Estimates for ideal, clean interfaces

## cubic PbS(100) on trigonal PtS<sub>2</sub>(0001)
ML-predicted r2SCAN+rVV10 results
ideal work of separation (W<sub>sep</sub>): 0.38 J/m²